Values estimated by a neural network for materials that may not exist (not calculations)

Formula & Symmetry & System & Theory & Frequency at 90% cumulative lattice thermal conductivity [cm⁻¹] \\
\hline
RbLiHfS₃ & Cmcm & evaluated at temperature T = 300 K & ML-r2SCAN+rVV10 & 187 \\
ScBi2O4Br & P4/mmm & at 300 K & ML-r2SCAN & 329 \\
BaMg₃O₄ & Cm & evaluated at temperature T = 300 K & ML-r2SCAN & 307 \\
HfH₂Se & R3m & evaluated at temperature T = 300 K & ML-r2SCAN & 136 \\
Na₂V₄In₄NiF₂₄ & Cmmm & evaluated at temperature T = 300 K & ML-r2SCAN+U & 204 \\
Cu₂P₂O₇ & Fdd2 & evaluated at temperature T = 300 K & ML-r2SCAN & 333 \\
K₂Mn(ClO₃)₂ & P2/c & evaluated at temperature T = 300 K & ML-r2SCAN+U & 218 \\
BaCaZn₂Br₈ & Pbcn & evaluated at temperature T = 300 K & ML-r2SCAN+rVV10 & 86 \\